# Learned estimates of DFT results for possibly hypothetical materials

We ran ML-r2SCAN on Sr2Zn(BiO3)2 (space group C2/m) and found that its electron effective mass is 0.65 mₑ. We ran ML-r2SCAN on SrCa2CrN4 (space group Pbca) and found that its electron effective mass is 2.34 mₑ. When RbNbTeI4 (space group P42/mnm) is calculated with ML-r2SCAN+rVV10, the electron effective mass is 1.05 mₑ. We ran ML-r2SCAN+rVV10 on Hf8H19NO8 (space group P-1) and found that its electron effective mass is 2.44 mₑ. We ran ML-r2SCAN+rVV10 on BaSrBeN2 (space group Cmc2_1) and found that its electron effective mass is 0.48 mₑ. When La3PrO4Cl4 (space group Pmm2) is calculated with ML-r2SCAN+U, the electron effective mass is 1.00 mₑ. When K2P2SO5 (space group Pnma) is calculated with ML-r2SCAN, the electron effective mass is 0.88 mₑ. When ReTe2Cl4 (space group I-4) is calculated with ML-r2SCAN+rVV10, the electron effective mass is 3.1 mₑ. We ran ML-r2SCAN+U on NaMgCrF6 (space group Imma) and found that its electron effective mass is 3.3 mₑ. We ran ML-r2SCAN+U+rVV10 on (PH4)2MnF6 (space group P63mc) and found that its electron effective mass is 10.7 mₑ. When K3RuO3 (space group Cmcm) is calculated with ML-r2SCAN, the electron effective mass is 22.2 mₑ. When Rb2CaBr4 (space group I4/mmm) is calculated with ML-r2SCAN+U+rVV10, the electron effective mass is 0.39 mₑ. We ran ML-r2SCAN+U on BiIn(AsO4)2 (space group I-4m2) and found that its electron effective mass is 0.45 mₑ. We ran ML-r2SCAN+rVV10 on RhIrCl6 (space group C2) and found that its electron effective mass is 3.0 mₑ. We ran ML-r2SCAN+U on CaLaMgTaO6 (space group P21) and found that its electron effective mass is 3.3 mₑ. When CaCoO3 (space group Pna2_1) is calculated with ML-r2SCAN+U, the electron effective mass is 9.7 mₑ. When CsTiON (space group Pca21) is calculated with ML-r2SCAN, the electron effective mass is 1.68 mₑ. We ran ML-r2SCAN+rVV10 on C14H10HgN6O6 (space group C2/c) and found that its electron effective mass is 6.3 mₑ. We ran ML-r2SCAN+U on Rb2Mn(SeO4)2·6H2O (space group P21/c) and found that its electron effective mass is 0.57 mₑ. When NiHfTi12O28 (space group C2/m) is calculated with ML-r2SCAN+U, the electron effective mass is 4.1 mₑ. When RaTeON2 (space group Pmc2_1) is calculated with ML-r2SCAN, the electron effective mass is 0.51 mₑ. When BaRh2O4 (space group Fd-3m) is calculated with ML-r2SCAN, the electron effective mass is 1.11 mₑ. We ran ML-r2SCAN+rVV10 on Na5Al2TlGa4Te12 (space group Pmn2_1) and found that its electron effective mass is 0.54 mₑ. When RbClO4 (space group Cmcm) is calculated with ML-r2SCAN, the electron effective mass is 0.59 mₑ.